Machine-learning estimates, not calculations

Calculations on tetragonal Ba3TiS5 (001) on a tetragonal PrOBr (001) substrate with ML-predicted r2SCAN+rVV10 yield an interfacial work of separation of 0.53 J m⁻².
Calculations on Cmcm HfSi2(021) on Fm-3m NiO(100) with ML-predicted r2SCAN+rVV10 (remark: this method failed a lab check: work of separation) yield an interfacial work of separation of 1.14 J m⁻².
With ML-predicted r2SCAN+rVV10, we obtain for I4/mmm In(110) on P63mc InN(10-10) (remark: this method failed a lab check: work of separation) an interfacial work of separation of 1.51 J m⁻².
With ML-predicted r2SCAN+rVV10, we obtain for cubic HoS (100) on a trigonal Ho2O2Se (01-11) substrate (remark: this method failed a lab check: work of separation) an interfacial work of separation of 1.35 J m⁻².
Calculations on In(101) on GaPO4(01−12) (berlinite structure) with ML-predicted r2SCAN+rVV10 (remark: this method failed a lab check: a work of adhesion's change between two substrates) yield an interfacial work of separation of 0.31 J m⁻².
Calculations on cubic YH2 (111) on a cubic TbHg (100) substrate with ML-predicted r2SCAN+rVV10 yield an interfacial work of separation of 1.8 J m⁻².
Calculations on orthorhombic Ge2ON2 (100) on a monoclinic GdTaO4 (010) substrate with ML-predicted r2SCAN+rVV10 yield an interfacial work of separation of 1.79 J m⁻².
With ML-predicted r2SCAN+rVV10, we obtain for tetragonal NbAs (001) on a hexagonal CdS (10-10) substrate (remark: this method failed a lab check: work of separation) an interfacial work of separation of 2.17 J m⁻².